Machine-learning estimates, not calculations

## Na(110) [Im-3m]/Sr3Sn2O7(100) [Cmcm] junction
surrogate r2SCAN+rVV10 results
remark: this method failed a lab check: work of separation
ideal work of separation: 0.51 J/m²

## MgGeP2(001) [I-42d]/Bi2OS2(001) [P4/nmm] junction
surrogate r2SCAN+rVV10 results
ideal work of separation: 0.59 J/m²

## Y2C(0001) [R-3m]/TaB2(0001) [P6/mmm] junction
surrogate r2SCAN+rVV10 results
ideal work of separation: 4.08 J/m²

## Cmcm ScSi(010) on P63mc CdS(11-20)
surrogate r2SCAN+rVV10 results
remark: this method failed a lab check: work of separation
ideal work of separation: 1.14 J/m²

## Pd(111) [Fm-3m]/CuGaS2(103) [I-42d] junction
surrogate r2SCAN+rVV10 results
remark: this method failed a lab check: work of separation
ideal work of separation: 2.16 J/m²

## Zr3Al3C5(0001) [P6_3/mmc]/Nb4O5(201) [P4_2/nmc] junction
surrogate r2SCAN+rVV10 results
ideal work of separation: 3.08 J/m²

## Pm-3m FeCo(110) on P4/mmm TiAl(110)
surrogate r2SCAN+rVV10 results
ideal work of separation: 4.16 J/m²

## SrSe(100) [Fm-3m]/6H SiC(0001)A junction
surrogate r2SCAN+rVV10 results
ideal work of separation: 0.94 J/m²

## Rh(001) on top of Sr-terminated SrMoO3(001)
surrogate r2SCAN+rVV10 results
remark: this method has passed no lab check, and failed one on pairs that react
ideal work of separation: 1.66 J/m²

## Sc(0001) on Li3PO4(110) (lithiophosphate structure)
surrogate r2SCAN+rVV10 results
remark: this method failed a lab check: a work of adhesion's change between two substrates
ideal work of separation: 0.91 J/m²

## I4/mmm TiH2(101) on Cmcm LaRh(111)
surrogate r2SCAN+rVV10 results
ideal work of separation: 1.78 J/m²

## TbHg(111) [Pm-3m]/RbLaO2(10-14) [R-3m] junction
surrogate r2SCAN+rVV10 results
remark: this method failed a lab check: work of separation
ideal work of separation: 0.98 J/m²

## CaF2(110) [Fm-3m]/HfGeTe4(010) [Cmc2_1] junction
surrogate r2SCAN+rVV10 results
ideal work of separation: 0.19 J/m²

## RbTbSe2(0001) [R-3m]/BiPO4(10-10) [P3_121] junction
surrogate r2SCAN+rVV10 results
ideal work of separation: 0.4 J/m²

## La2SiO5(100) [P2_1/c]/SrZnF4(112) [I4_1/a] junction
surrogate r2SCAN+rVV10 results
ideal work of separation: 1.36 J/m²

## NbN(10-10) [P-6m2]/Ir2P(110) [Fm-3m] junction
surrogate r2SCAN+rVV10 results
ideal work of separation: 2.2 J/m²